Estimates from a network trained on simulations for real and hypothetical materials:

With ML-r²SCAN+rVV10, we obtain for glassy Ge₀.₇₁Sr₀.₂₅Si₀.₀₄O₁.₇₅ (remark: a learned potential made the glass) a ⟨CN_cation⟩ of 4.94.